# Approximate values from a learned model for known or invented materials

We ran ML-r²SCAN+rVV10 with HSE06 band edges on a VH$_2$ (111) (Fm$\bar{3}$m)/SrAu$_2$O$_4$ (101) (I4$_1$/a) stack (remark: this method failed a lab check) and found that its electron barrier is 1.3 eV. When a HfN (100) (Fm$\bar{3}$m)/GeTe (11$\bar{2}$0) (R3m) stack is calculated with ML-r²SCAN+rVV10 with HSE06 band edges (remark: this method failed a lab check), the electron barrier is 0.5 eV. We ran ML-r²SCAN+rVV10 with HSE06 band edges on an Ag$_3$Sn (001) (Pmmn)/BaO (100) (Fm$\bar{3}$m) stack (remark: this method failed a lab check) and found that its electron barrier is 1.2 eV. We ran ML-r²SCAN+rVV10 with HSE06 band edges on an Ag (100) (Fm$\bar{3}$m)/YOF (0001) (R$\bar{3}$m) stack, lattice match 2 (remark: this method failed a lab check) and found that its electron barrier is 2.8 eV. We ran ML-r²SCAN+rVV10 with HSE06 band edges on a Cr$_2$AlC (0001) (P6$_3$/mmc)/BP (100) (F$\bar{4}$3m) stack (remark: this method failed a lab check) and found that its electron barrier is 1.1 eV. We ran ML-r²SCAN+rVV10 with HSE06 band edges on C2/m Pt3Si(110) on Cm AlGa3N4(010) [wurtzite (11-20)] (remark: this method failed a lab check) and found that its electron barrier is 1.8 eV. We ran ML-r²SCAN+rVV10 with HSE06 band edges on a Zr (10$\bar{1}$0) (P6$_3$/mmc)/SrS (100) (Fm$\bar{3}$m) stack (remark: this method failed a lab check) and found that its electron barrier is 0.3 eV. When P6422 TaSi2(10-10) on P63/mmc MoSe2(0001) is calculated with ML-r²SCAN+rVV10 with HSE06 band edges (remark: this method failed a lab check), the electron barrier is 0.5 eV. When a NiSi$_2$ (111) (Fm$\bar{3}$m)/Ba$_2$ZnN$_2$ (001) (I4/mmm) stack is calculated with ML-r²SCAN+rVV10 with HSE06 band edges (remark: this method failed a lab check), the electron barrier is 0.8 eV. When a ThGe (100) (Fm$\bar{3}$m)/Ag$_2$SiS$_3$ (001) (P2$_1$/c) stack is calculated with ML-r²SCAN+rVV10 with HSE06 band edges (remark: this method failed a lab check), the electron barrier is 0.9 eV. We ran ML-r²SCAN+rVV10 with HSE06 band edges on a CuAl$_2$ (110) (I4/mcm)/Na$_2$PtO$_2$ (001) (Immm) stack (remark: this method failed a lab check) and found that its electron barrier is 1.3 eV. When a V$_3$Sb (100) (Pm$\bar{3}$n)/KSnAs (10$\bar{1}$0) (P6$_3$mc) stack is calculated with ML-r²SCAN+rVV10 with HSE06 band edges (remark: this method failed a lab check), the electron barrier is 0.8 eV.